Estimates, from a fitted model

For each compound: ML-estimated polycrystalline bulk modulus [GPa]; ML-estimated melting point T_m [kelvin]
AlNiAg$_2$O$_4$ is 150, 1491
Mo$_3$Sc$_3$Mg$_2$Gd$_3$O$_{17}$ is 150, 1998
BaPt$_4$Sb$_{12}$ [Im$\bar{3}$, No. 204] is 90, 1224
Fe3Cl is 76, 1213
Cr3N is 220, 1836
SnReO$_4$ is 210, 1708
MnGeIr [P$\bar{6}$2m, No. 189] is 150, 1485
Ir$_2$TbSb$_2$ is 140, 1853
CaP2H8Si4O10 is 31, 732
scandium arsenate is 170, 1714
Sn$_2$Ni$_2$Mg$_2$Ba is 55, 1167
SN$_2$ is 9, 283
Mg$_{0.54}$Mn$_{0.46}$Cr$_2$O$_4$ [Fd$\bar{3}$m, No. 227] is 200, 2319
Cu$_{10}$S$_7$ is 90, 1114
ScK$_3$F$_6$ is 36, 1269
Os$_4$LaGe$_{12}$ is 150, 1586